Within ML-r2SCAN with HSE06 band edges, the MgAg/Si (110) interface (remark: this method failed a lab check) is found to have a hole barrier height of 0.5 eV.
the TiIr/Si (111) interface, with P segregated at the interface was studied in ML-r2SCAN with HSE06 band edges (remark: this method failed a lab check), where its hole barrier height equals 0.7 eV.
the Rh2P/Ge (111) interface was studied in ML-r2SCAN with HSE06 band edges (remark: this method failed a lab check), where its hole barrier height equals 0.1 eV.
MgAg on 4H-SiC(000-1) was studied in ML-r2SCAN with HSE06 band edges (remark: this method failed a lab check), where its hole barrier height equals 0.9 eV.